{"formula": "Fm-3m LiI(111) on Fm-3m Mg2Sn(111)", "xc": "ML-r2SCAN+rVV10 with HSE06 band edges", "Ev(LiI) - Ev(Mg2Sn) [eV]": -3.3}